Surrogate-model predictions

{"compound": "hexagonal SiC", "space_group": "P6_3mc", "system": "Sn hopping between interstitial positions, 4H, q=+4", "method": "estimated HSE06", "migration barrier [eV]": 3.55}
{"compound": "α-quartz SiO2", "space_group": "P3_221", "system": "(N_O + Ag_Si) complex", "method": "ML-predicted HSE06", "binding energy (neutral defects, energy released on pairing) [eV]": 3.29}
{"compound": "zinc-blende SiGe", "space_group": "F-43m", "system": "Au on Ge's site next to N on Si's site, an ordered alloy", "method": "ML-HSE06", "binding energy ((Au_Ge–N_Si)^{-1} formed from Au_Ge^{-1} + N_Si^{0}, energy released on pairing) [eV]": 1.3}
{"compound": "rhombohedral perovskite LaAlO3", "system": "(W_La + Lu_La) complex", "method": "ML-predicted HSE06", "remark": "shallow levels aren't counted", "(−2/−1) CTL below the CBM [eV]": 0.35}